## O8Ti2V3Y in P-1
ML-r2SCAN+U results
CB1–CB2 separation within the CBM spin channel: 0.05 eV

## CuNbSiZn in P4/nmm
ML-r2SCAN results
calculated density: 7.40 g/cc